Bi(0001) on NaCl(110) (rock salt structure); ML-r²SCAN+rVV10 (remark: this method failed a lab check); work of separation: 0.2 J/m²
orthorhombic Nb3S2 in Aem2, #39, S_Nb + Nb_S antisite pair, charge: 0; ML-r2SCAN; energy to exchange two nearby atoms: 4.6 eV
rhombohedral Ba3Ac(BO3)3 in R-3, #148; ML-HSE06; estimated band gap: 5.9 eV
rhombohedral MgHgCl4 in R3m, #160; ML-r2SCAN; bulk modulus: 15 GPa
orthorhombic Y3Zr8AlSi2Ir4 in Pnma, #62; ML-r2SCAN; estimated band gap: 0.0 eV
orthorhombic SrCaMgTe3 in Cmcm, #63; ML-r²SCAN+rVV10; hole mass: 0.8 m_e
Al host with V solute at T = 900 K; ML-r2SCAN; free energy of segregation to grain boundaries: -0.2 eV
tetragonal ScZr4Zn in P4/mmm, #123; ML-r²SCAN+rVV10; shear modulus: 38 GPa
Ca4Mg6Zn14Rh3 in I4/mcm, (111) surface; ML-RPBE; adsorption energy of O by RPBE: -1.4 eV
orthorhombic gold(I) fluoride in Pnma, #62; ML-r²SCAN+rVV10; bulk modulus: 64 GPa
amorphous Ge45S47Sb8; ML-r²SCAN+D3 (remark: a learned potential made the glass); formation energy: -0.1 eV/atom
AgRh5S8 in F-43m; ML-r2SCAN; estimated band gap: 0.0 eV